Surrogate-model predictions

{"compound": "film of tetragonal ZrS(001) on NaTl-type LiGa(111)", "method": "estimated r2SCAN+rVV10", "work of separation W_sep [J/m2]": 0.78}
{"compound": "P63/mmc Ti3Al(0001) on C2/m Hf2Te(100)", "method": "estimated r2SCAN+rVV10", "work of separation W_sep [J/m2]": 2.65}
{"compound": "film of cubic NaBr(110) on orthorhombic BaPdS2(110)", "method": "estimated r2SCAN+rVV10", "work of separation W_sep [J/m2]": 0.29}
{"compound": "film of Heusler Co2MnGe(110) on CsCl-type LiTl(100)", "method": "estimated r2SCAN+rVV10", "work of separation W_sep [J/m2]": 2.01}
{"compound": "film of orthorhombic SrNbO3(101) on orthorhombic YGe3(010)", "method": "estimated r2SCAN+rVV10", "work of separation W_sep [J/m2]": 3.07}
{"compound": "film of fcc Pt(111) on orthorhombic Sr3Sn2O7(100)", "method": "estimated r2SCAN+rVV10", "remark": "this method failed a lab check: work of separation", "work of separation W_sep [J/m2]": 1.08}
{"compound": "film of hexagonal YGa2(10-11) on cubic Mg3NF3(100)", "method": "estimated r2SCAN+rVV10", "remark": "this method failed a lab check: work of separation", "work of separation W_sep [J/m2]": 0.76}
{"compound": "film of hexagonal Be(10-11) on fcc Pt(111)", "method": "estimated r2SCAN+rVV10", "work of separation W_sep [J/m2]": 5.08}
{"compound": "film of β-Mo2N(101) on cubic BP(110)", "method": "estimated r2SCAN+rVV10", "remark": "this method failed a lab check: work of separation", "work of separation W_sep [J/m2]": 3.75}
{"compound": "film of cubic CuBr(100) on cubic AgCl(110)", "method": "estimated r2SCAN+rVV10", "work of separation W_sep [J/m2]": 0.57}
{"compound": "film of tetragonal BaNb7O9(001) on orthorhombic FeAl6(100)", "method": "estimated r2SCAN+rVV10", "work of separation W_sep [J/m2]": 1.73}
{"compound": "film of cubic ZrIr3(111) on rhombohedral NaHF2(11-20)", "method": "estimated r2SCAN+rVV10", "remark": "this method failed a lab check: work of separation", "work of separation W_sep [J/m2]": 0.85}
{"compound": "film of orthorhombic Fe3Al2Si4(021) on cubic ScPt(110)", "method": "estimated r2SCAN+rVV10", "work of separation W_sep [J/m2]": 2.89}
{"compound": "Pt(111) on S-terminated Ti2SC(0001) (211 MAX type)", "method": "estimated r2SCAN+rVV10", "remark": "this method has passed no lab check, and failed one on pairs that react", "work of separation W_sep [J/m2]": 1.88}
{"compound": "film of trigonal Sb2Te(0001) on trigonal Er2O2Se(0001)", "method": "estimated r2SCAN+rVV10", "remark": "this method failed a lab check: work of separation", "work of separation W_sep [J/m2]": 0.32}
{"compound": "film of rock-salt NdTe(100) on hexagonal GaS(0001)", "method": "estimated r2SCAN+rVV10", "remark": "this method failed a lab check: work of separation", "work of separation W_sep [J/m2]": 0.4}
{"compound": "film of cubic TaIr3(100) on orthorhombic Bi2TeO6(010)", "method": "estimated r2SCAN+rVV10", "remark": "this method failed a lab check: work of separation", "work of separation W_sep [J/m2]": 3.66}
{"compound": "film of trigonal La2O2S(0001) on orthorhombic Ca2SiO4(100)", "method": "estimated r2SCAN+rVV10", "work of separation W_sep [J/m2]": 0.81}
{"compound": "film of rhombohedral CsGeI3(11-20) on cubic CdS(110)", "method": "estimated r2SCAN+rVV10", "work of separation W_sep [J/m2]": 0.32}
{"compound": "film of delafossite PtCoO2(01-12) on ε-GaSe(0001)", "method": "estimated r2SCAN+rVV10", "remark": "this method failed a lab check: work of separation", "work of separation W_sep [J/m2]": 0.39}
{"compound": "Pt(111) on Ni2Si(100) (Co2Si structure)", "method": "estimated r2SCAN+rVV10", "remark": "this method has passed no lab check, and failed one on pairs that react", "work of separation W_sep [J/m2]": 3.98}
{"compound": "Fm-3m PbS(100) on Pnma Sr2Si(001)", "method": "estimated r2SCAN+rVV10", "work of separation W_sep [J/m2]": 1.07}
{"compound": "film of cubic GaAs(110) on cubic Cu3NbSe4(110)", "method": "estimated r2SCAN+rVV10", "work of separation W_sep [J/m2]": 0.8}
{"compound": "film of cubic LaH2(111) on MAX-phase Ti2AlN(0001)", "method": "estimated r2SCAN+rVV10", "work of separation W_sep [J/m2]": 2.21}